Within ML-DFT-PBEsol, In5B4 in I4/m is found to have a predicted E_gap of 0.00 eV. Within ML-DFT (r2SCAN), YCoPdSi2 in I-4m2, tetragonal is found to have a predicted E_gap of 0.00 eV. Within ML-DFT (r2SCAN), Ba3Ca2O5 in R-3m, rhombohedral is found to have a predicted E_gap of 2.67 eV. Within ML-DFT (r2SCAN), AgHg in Pmma is found to have a predicted E_gap of 0.00 eV. Within ML-DFT (r2SCAN), CCr2B4O10 in P-1 is found to have a predicted E_gap of 1.03 eV. Within ML-DFT (r2SCAN), ZnPdBi2 in P-3m1 is found to have a predicted E_gap of 0.00 eV. SrYbPBr in R3m, rhombohedral was studied in ML-r2SCAN+rVV10, where its predicted E_gap equals 0.03 eV. Fr3InP2 in Ibam, orthorhombic was studied in ML-r2SCAN+rVV10, where its predicted E_gap equals 0.75 eV. YSc2O5 in Pbam, orthorhombic was studied in ML-r2SCAN+U, where its predicted E_gap equals 2.96 eV. VCo5Al4 in P4/mmm, tetragonal was studied in ML-DFT (r2SCAN), where its predicted E_gap equals 0.00 eV. Within ML-DFT (r2SCAN), Ta3AsS in Pm-3m, cubic is found to have a predicted E_gap of 0.00 eV. La2TaS5 in C2/m, monoclinic was studied in ML-r2SCAN+rVV10, where its predicted E_gap equals 0.00 eV.